Predictions of a model fitted to DFT for possibly hypothetical materials (not calculations):

When Li3Lu6Ag3Mg20S32 (R32) (temperature: 300) is calculated with ML-r²SCAN, the average lattice thermal conductivity κL at 300 K without isotope scattering (Boltzmann transport equation, r2SCAN) is 1.3 W/m·K.
We ran ML-r²SCAN on W2HfMg4O12 (#148) and found that its total (electronic + ionic) dielectric constant is 28.
When Ge3Si13 (#14) (temperature: 300) is calculated with ML-r²SCAN, the average lattice thermal conductivity κL at 300 K without isotope scattering (Boltzmann transport equation, r2SCAN) is 47 W/m·K.
When a (100)-oriented Ta7BaO9 surface (#123) is calculated with ML-r2SCAN+rVV10, the specific surface energy is 1.8 J m⁻².
When a Rh3Se8/BAs (001) stack is calculated with ML-r²SCAN, the interface energy is 0.6 J m⁻².
We ran ML-r²SCAN on SnNb6ScZr2C2 (#123) and found that its modulus of rigidity (G) is 61 GPa.
We ran ML-r2SCAN+rVV10 on C11H10Cl2O (#8) and found that its formation enthalpy is -0.1 eV/atom.
When Ti3C2Cl2/ML MoSi2N4 is calculated with ML-r2SCAN+rVV10 with HSE06 band edges (remark: this method failed a lab check), the Schottky barrier to the conduction band is 1.2 eV.
When ScSrKBr6 (#163) (temperature: 300) is calculated with ML-r²SCAN, the average lattice thermal conductivity κL at 300 K without isotope scattering (Boltzmann transport equation, r2SCAN) is 0.4 W/m·K.
We ran ML-r2SCAN+rVV10 on rhombohedral SrCN2 (01-12) deposited on monoclinic Pb2O3 (100) (remark: this method failed a lab check) and found that its work of separation is 0.6 J m⁻².
We ran ML-r2SCAN+rVV10 with HSE06 band edges on W substituting for In (WIn) in Al4InSb5 (#44) (remark: further charges may be stable) and found that its trap level Et − Ev (1+/0) is 0.4 eV.
We ran ML-r²SCAN on a ZrC/Cd2SeTe (110) stack and found that its interface energy is 0.5 J m⁻².
When glassy Zn21.3Sn15W3.1O60.6 is calculated with ML-r2SCAN+rVV10 (remark: a learned potential made the glass), the Young's modulus E is 105 GPa.
When AuCu4Y (#216) is calculated with ML-r²SCAN, the K0 is 131 GPa.
We ran ML-HSE06 on PaTcTe6S4O28 (#1) and found that its estimated band-gap energy is 2.7 eV.
We ran ML-HSE06 on amorphous Si72La21Y7 oxide (remark: a learned potential made the glass) and found that its estimated gap with tail states is 5.8 eV.
When V7Re9 (C2/m) is calculated with ML-r²SCAN, the K0 is 310 GPa.
We ran ML-r²SCAN on a (103)-oriented Th4NiS3 surface (#139) and found that its WF is 2.7 eV.
We ran ML-r2SCAN with HSE06's shift on amorphous Sn66Ta32Ti2 oxide (remark: a learned potential made the glass; this method failed a lab check) and found that its estimated optical gap E_opt from Tauc extrapolation is 3.5 eV.
We ran ML-r²SCAN on TaTiN3 (#38) and found that its average lattice thermal conductivity κL at 300 K without isotope scattering (Boltzmann transport equation, r2SCAN) is 15 W/m·K.
We ran ML-r2SCAN+rVV10 with HSE06 band edges on the tetragonal WO3 (001)/orthorhombic MgTe2O5 (010) interface and found that its valence band offset of WO3 with respect to MgTe2O5 is -1.9 eV.
We ran ML-r2SCAN+rVV10 with HSE06 band edges on the lithium niobate-type LiTaO3 (10−10)–Ru (0001) interface and found that its Schottky barrier to the conduction band is 1.6 eV.
We ran an ML model of a dielectric-dependent hybrid + SOC on the β-Al0.5In0.25Ga1.25O3/β-(Al0.75In0.25)2O3 heterojunction grown on β-AlIn0.5Ga0.5O3(010) (remark: this method failed a lab check) and found that its conduction band offset of β-Al1.5In0.5O3 with respect to β-Al0.5In0.25Ga1.25O3 is 0.6 eV.
We ran ML-r2SCAN with HSE06 band edges on a GdB2/H-terminated diamond (001) stack (remark: this method failed a lab check; 4f levels left out) and found that its Schottky barrier to the conduction band is 3.8 eV.
We ran ML-r2SCAN with HSE06's shift on glassy La29.1Ba13.7O57.3 (remark: a learned potential made the glass; this method failed a lab check) and found that its estimated optical gap E_opt from Tauc extrapolation is 4.4 eV.
When C substituting for O (CO) in MoLu2LiO4F5 (#2) is calculated with ML-DD-RSH-CAM (remark: further charges may be stable), the trap level Et − Ev (1+/0) is 4.6 eV.
We ran ML-r2SCAN+rVV10 on glassy Si0.351C0.649:H (6 at.% H, 2.537 g/cm3) (remark: a learned potential made the glass) and found that its formation energy E_f is 0.4 eV/atom.
When Ca at infinite dilution in Au is calculated with ML-r²SCAN, the ΔH_sol (elemental solute reference) is -2.1 eV.
We ran ML-r2SCAN with HSE06 band edges on Fe on Sn's site in MgBeSn2P4 (I-4) (remark: further charges may be stable) and found that its trap level Et − Ev (1+/0) is 0.3 eV.
When Mo2HgMgS8 (#111) is calculated with ML-r²SCAN, the valence-band hole effective mass is 1.9 m_0.
We ran ML-r2SCAN with HSE06 band edges on Cl on N's site in Mg2NCl (I4/mmm) (in the growth that favours it most) (remark: further charges may be stable) and found that its formation energy with the Fermi level at midgap is 1.4 eV.
When a (201)-oriented Fe3Ba2O3S2 surface (#5) (from the bulk band edges) is calculated with ML-HSE06, the ionization potential (IP) is 4.3 eV.